Estimates, from a fitted model

# ML-estimated bandgap [eV]; ML-estimated formation enthalpy [eV per atom]; ML-estimated indentation hardness [GPa]; ML-estimated Debye temperature [K]; ML-estimated volume per atom [Å³/atom]
Gd0.96Ga0.04Fe2BiO6, 2.00, -2.12, 6.7, 387, 12.1
LuSeI, 3.04, -1.82, 1.58, 152, 33
Ag5PSeS3Cl2, 2.43, -0.39, 0.96, 159, 22
Sr5Fe6O14, 2.01, -2.38, 5.9, 439, 13.2
Cr0.08Al0.92As (space group P63mc), 1.84, -0.56, 5.1, 346, 22
Tl0.96Ag0.04LaTe2, 1.25, -1.24, 1.33, 150, 36
Sb2Si2Te2Se3, 0.91, -0.29, 1.16, 181, 28
Ta11(AgO6)5, 3.65, -2.62, 7.3, 325, 12.1
Cr2.04S0.05Se2.95, 0.77, -0.71, 4.35, 282, 19.4
KSmS2O8, 7.10, -2.37, 2.85, 360, 13.3
NaGaSe3, 2.21, -0.79, 1.34, 181, 26
BaAg2TiS4, 1.73, -1.19, 1.95, 202, 23
Sn2Te2.1S0.9, 0.51, -0.31, 1.06, 157, 29
Li0.4Na0.6Si2N3, 5.75, -1.26, 15.4, 885, 10.3
Na2ZrSe2.99Te0.01, 2.05, -1.49, 1.45, 234, 24
Ca0.38Sn0.62O, 2.42, -2.15, 3.36, 264, 18.3